Q: What does ML-r²SCAN+rVV10 with HSE06 band edges give for a face-centered cubic aluminum(111) contact to monoclinic aluminum niobate (001) (remark: this method failed a lab check)?
A: The n-type SBH is 0.46 eV.

Q: What does ML-r²SCAN+rVV10 with HSE06 band edges give for a 3C-Ag(100) contact to orthorhombic SrCaSi(001) (remark: this method failed a lab check)?
A: The n-type SBH is 0.49 eV.

Q: What does ML-r²SCAN+rVV10 with HSE06 band edges give for P63/mmc La(0001) on Fm-3m GeTe(100) (remark: this method failed a lab check)?
A: The n-type SBH is 0.26 eV.

Q: What does ML-r²SCAN+rVV10 with HSE06 band edges give for a rhombohedral molybdenum diboride (10-14) contact to tetragonal bismuth oxychloride (001) (remark: this method failed a lab check)?
A: The n-type SBH is -0.31 eV.

Task: estimate the ML-r²SCAN+rVV10 with HSE06 band edges result for I4/mmm WSi2(001) on P63/mmc MoTe2(0001) (remark: this method failed a lab check).
Answer: n-type SBH 0.41 eV

Q: What does ML-r²SCAN+rVV10 with HSE06 band edges give for a fcc copper(111) contact to monoclinic arsenic telluride (001) (remark: this method failed a lab check)?
A: The n-type SBH is 0.09 eV.

Q: What does ML-r²SCAN+rVV10 with HSE06 band edges give for a hexagonal carbon(0001) contact to cubic lanthanum nitride (100) (remark: this method failed a lab check)?
A: The n-type SBH is 0.31 eV.

Q: What does ML-r²SCAN+rVV10 with HSE06 band edges give for a B1 lanthanum bismuthide (100) contact to cubic aluminum phosphide (110) (remark: this method failed a lab check)?
A: The n-type SBH is 0.62 eV.

Q: What does ML-r²SCAN+rVV10 with HSE06 band edges give for P6/mmm YB2(10-10) on R-3m CdCl2(0001) (remark: this method failed a lab check)?
A: The n-type SBH is 0.50 eV.

Q: What does ML-r²SCAN+rVV10 with HSE06 band edges give for a 3C-Ag(111) contact to monoclinic arsenic triselenide (010) (remark: this method failed a lab check)?
A: The n-type SBH is 0.80 eV.

Q: What does ML-r²SCAN+rVV10 with HSE06 band edges give for an orthorhombic platinum digermanide (110) contact to NaCl-type neodymium nitride (100) (remark: this method failed a lab check; 4f levels left out)?
A: The n-type SBH is -0.42 eV.

Task: estimate the ML-r²SCAN+rVV10 with HSE06 band edges result for a cubic cobalt aluminide (110) contact to trigonal CaMg2As2(0001), lattice match 2 (remark: this method failed a lab check).
Answer: n-type SBH 0.82 eV

Task: estimate the ML-r²SCAN+rVV10 with HSE06 band edges result for P63/mmc Cd(10-11) on P63mc InN(10-10) (remark: this method failed a lab check).
Answer: n-type SBH -0.70 eV

Task: estimate the ML-r²SCAN+rVV10 with HSE06 band edges result for a cubic YMg(111) contact to rhombohedral lithium niobate (11-20) (remark: this method failed a lab check).
Answer: n-type SBH 0.45 eV

Task: estimate the ML-r²SCAN+rVV10 with HSE06 band edges result for a hexagonal hafnium(10-11) contact to tetragonal zinc tin arsenide (110) (remark: this method failed a lab check).
Answer: n-type SBH 0.08 eV

Q: What does ML-r²SCAN+rVV10 with HSE06 band edges give for a tantalum nitride (11-20) [P-6m2] contact to rhombohedral bismuth telluride (0001) (remark: this method failed a lab check)?
A: The n-type SBH is -0.69 eV.

Q: What does ML-r²SCAN+rVV10 with HSE06 band edges give for I4/mmm Pt2Si(100) on P42/mnm RuIn3(001) (remark: this method failed a lab check)?
A: The n-type SBH is 0.28 eV.

Task: estimate the ML-r²SCAN+rVV10 with HSE06 band edges result for a cubic LiZn(100) contact to tetragonal Bi2OS2(001) (remark: this method failed a lab check).
Answer: n-type SBH -0.48 eV

Task: estimate the ML-r²SCAN+rVV10 with HSE06 band edges result for a cubic LaRu2(100) contact to cubic magnesium sulfide (100) (remark: this method failed a lab check).
Answer: n-type SBH 1.14 eV

Task: estimate the ML-r²SCAN+rVV10 with HSE06 band edges result for a tetragonal titanium aluminide (110) contact to orthorhombic thallium(III) fluoride (101) (remark: this method failed a lab check).
Answer: n-type SBH -0.72 eV

Q: What does ML-r²SCAN+rVV10 with HSE06 band edges give for Fm-3m Th(100) on F-43m GaN(110), fit 2 (remark: this method failed a lab check)?
A: The n-type SBH is 0.86 eV.

Task: estimate the ML-r²SCAN+rVV10 with HSE06 band edges result for a hexagonal nickel antimonide (10-10) contact to cubic strontium zirconate (100) (remark: this method failed a lab check).
Answer: n-type SBH 2.38 eV

Task: estimate the ML-r²SCAN+rVV10 with HSE06 band edges result for a face-centered cubic palladium(100) contact to orthorhombic zinc monoantimonide (010) (remark: this method failed a lab check).
Answer: n-type SBH 0.62 eV

Q: What does ML-r²SCAN+rVV10 with HSE06 band edges give for I4/mmm Pa(110) on P21/c Bi2O3(10-1) (remark: this method failed a lab check)?
A: The n-type SBH is 0.75 eV.